Estimated by a model fitted to DFT

| Compound | Functional | W$_{sep}$ [J m⁻²] |
|---|---|---|
| cubic NdSe(100)/CsCl-type PrCd(100) interface | ML-predicted r²SCAN+rVV10 | 1.38 |
| cuprite Cu$_2$O(110)/cubic MgTe$_2$(110) interface | ML-predicted r²SCAN+rVV10 | 1.47 |
| hexagonal FeSn(0001)/hexagonal La(0001) interface | ML-predicted r²SCAN+rVV10 | 2.53 |
| bcc Mo(100)/hexagonal YCu$_5$(10-10) interface | ML-predicted r²SCAN+rVV10 | 3.82 |